Surrogate-model predictions

According to estimated HSE06 hybrid DFT, an Ag_Al-Y_Al pair in α-Al2O3 (remark: shallow levels aren't counted) has an E_CBM - E(+1/0) of 7.56 eV.
According to ML-predicted HSE06 hybrid DFT, a Ni_Ge-V_Ge pair in α-quartz GeO2 in P3121 (remark: shallow levels aren't counted) has an E_CBM - E(+1/0) of 4.61 eV.
According to ML-estimated HSE06 hybrid DFT, an In_Hf-Fe_i pair in monoclinic HfO2 (remark: shallow levels aren't counted) has an E_CBM - E(+2/+1) of 3.53 eV.
At the estimated HSE06 hybrid DFT level, Nb on Al's site next to interstitial H in rhombohedral LaAlO3 in R-3c (remark: shallow levels aren't counted) shows an E_CBM - E(+3/+1) of 1.77 eV.
According to ML-estimated HSE06 hybrid DFT, a Ga_N-Ge_Si pair in β-Si3N4 (remark: shallow levels aren't counted) has an E_CBM - E(-2/-4) of 0.02 eV.